BaCu2SnS4 (P3121), Sb on Sn's site
functional: ML-HSE06 hybrid DFT
remark: further charges may be stable
transition level above valence band (0/-1): 1.18 eV

In(101) on RuO2(100) (rutile structure)
functional: ML-r2SCAN+rVV10
remark: this method failed a lab check
work of separation: 1.79 J/m²